Properties predicted by machine learning for possibly hypothetical materials (not calculations)

Calculations on H12C8SeN8O5 (P21, No. 4) with ML-r2SCAN+rVV10 yield an effective mass of a hole (m*h) of 7.5 mₑ.